Values estimated by a neural network for known or invented materials (not simulated directly):

At the ML-r²SCAN level, Ga₄O₁₂SnSr₂Ti (R3̄) shows a static dielectric constant κ of 15.3.
According to ML-r²SCAN, the (110) facet of BrCHfNORaSc₃ (Cmcm) has a work function φ of 2.42 eV.
According to ML-r²SCAN, Au₂CoTb (Cmcm) has a shear modulus of 38.3 GPa.
According to ML-r²SCAN, a neutral In vacancy in Th4Sc5In5W6 (Imm2) (In-rich) has an E_form of 2.61 eV.
At the ML-r2SCAN+rVV10 with HSE06 band edges level, Zr(0001) on TiO2(101) (anatase structure) shows an n-type Schottky barrier of 0.04 eV.
At the ML-r2SCAN+rVV10 level, Sn-W-Si-O glass (cation ratio Sn:W:Si = 68:19:13) (remark: a learned potential made the glass) shows a density (d) of 5.96 g/cm³.
According to ML-r2SCAN, quasi-harmonic to first order, Sn2Al2O7 (Ima2) has an average linear CTE at 300 K (r2SCAN) of 3.6 ×10⁻⁶ K⁻¹.
According to ML-r2SCAN+rVV10 with HSE06 band edges, Zn (0001) on an InTaO₄ (1̄11) (wolframite structure) substrate has an n-type Schottky barrier of 1.71 eV.
At the ML model of a dielectric-dependent hybrid + SOC level, β-Al₂O₃/β-(Al₀.₆₂₅Ga₀.₃₇₅)₂O₃, coherently strained to (2̄01)-oriented β-Al₀.₅Ga₁.₅O₃ (remark: this method failed a lab check) shows an electron barrier from the first layer into the second layer of -0.67 eV.
According to ML-r²SCAN, AsBaCa₂RbSn (P4/nmm) has a shear modulus of 13.9 GPa.
At the ML-r²SCAN level, Au₂La₅Pt₂ (Cmce) shows a formation energy from the elements of -0.96 eV/atom.
According to ML-HSE, LiO₂₈STi₇V₇ (P1) has a predicted bandgap of 2.10 eV.